ML-r²SCAN+rVV10 predicts that amorphous Si40Ga26Zr25P9 oxide (remark: a learned potential made the glass) has a Young's modulus of 76 GPa.